Estimates, from a fitted model

compound | ML-estimated fundamental gap [eV]
Ag2 Se3 Zr1 = 0.93
GeS0.6Se0.4 = 1.39
As6 Co3 Cr4 O24 = 2.62
AgBiS1.7Se0.3 = 0.83
Ga1 O6 Tm3 = 5.34
Fe2 Mn2 S3 Se2 = 0.94
CoAl0.7Mn0.3O2 = 2.77
Al5 Se1 Si4 = 1.10
Fe1 K1 Na2 Se6 Yb2 = 1.35
Rb2SnBr5.33I0.67 = 2.20
ordered S0.5Se0.5C2N2 = 4.31
As1 Cu1 Pb1 Se3 = 1.14
Cr1 Ho1 O1 Se2 = 0.80
Cs13YZr3GeO16 = 3.91
SiPPd = 0.97
Cd1 In1 Sb1 Se1 = 0.63